Q: What does ML-HSE06 with spin–orbit coupling give for the Ga₀.₇₅Al₀.₂₅As/aluminum antimonide heterojunction on In₀.₁₂₅Ga₀.₈₇₅As(001) (remark: this method failed a lab check)?
A: The VBO (Al₀.₂₅Ga₀.₇₅As − AlSb) is -0.77 eV.

Q: What does ML-r2SCAN give for the (110) surface of Ti2VGaPt12 in P-43m?
A: The surface energy γ is 2.18 J/m2.